| formula | symmetry | system | theory | remark | result |
|---|---|---|---|---|---|
| La$_3$AsN$_2$ | Pmmn | - | ML-DFT-HSE06 | - | predicted band-gap energy 0.26 eV |
| Ca$_2$BeC$_3$N$_6$ | R$\bar{3}$m | - | ML-DFT-r2SCAN | - | bulk modulus 81 GPa |
| CaZn$_4$ | I4/mmm | - | ML-DFT-r2SCAN | - | resistivity ρ at 300 K 11.2 μΩ-cm |
| GaPSe$_2$S$_2$ | P2$_1$/c | (100) slab | ML-DFT-r2SCAN | - | γ$_{surf}$ 0.09 J/m2 |
| La$_5$Fe$_3$O$_{12}$ | P1 | - | ML-DFT-r2SCAN | - | hole effective mass m$_h$* 7.0 m_e |
| MoS2 | R3m | Br on S's site | ML-r2SCAN+rVV10 with HSE06 band edges | further charges may be stable | ε(+/0) − E$_v$ 1.07 eV |
| InAlAs$_2$(001)/VPt$_3$ interface | - | - | ML-DFT-r2SCAN | - | interface energy E$_{int}$ 0.37 J/m2 |
| Zn5TeO4 | I-4 | (130) surface | ML-DFT-r2SCAN | - | γ$_{surf}$ 0.70 J/m2 |
| elpasolite Cs$_2$NaBiCl$_6$ | - | - | ML-r2SCAN+rVV10 | - | hole effective mass m$_h$* 2.19 m_e |
| Ti$_4$Si$_2$N$_3$ | P6$_3$/mmc | - | ML-DFT-r2SCAN | - | predicted band-gap energy 0.00 eV |
| GdMn$_3$B$_2$ | P6/mmm | (21$\bar{3}$1) slab | ML-DFT-r2SCAN | - | γ$_{surf}$ 2.01 J/m2 |
| Fd-3m Mg2GeO4(111) on Pm-3m BaSnO3(110), fit 4 | - | - | ML-r2SCAN+rVV10 with HSE06 band edges | - | E$_v$(Mg$_2$GeO$_4$) - E$_v$(BaSnO$_3$) -0.38 eV |